PbAl2I2Cl6 in Cmc2_1, orthorhombic; ML-r2SCAN+rVV10; average electron effective mass 2.34 m_e
SrH2Cl2 in P4_2/mmc, tetragonal; ML-r2SCAN+rVV10; average electron effective mass 0.71 m_e
LiIn2AsTe2 in P-4m2, tetragonal; ML-r2SCAN+rVV10; average electron effective mass 0.110 m_e
YGa3Te6 in P-31c, trigonal; ML-r2SCAN+rVV10; average electron effective mass 0.43 m_e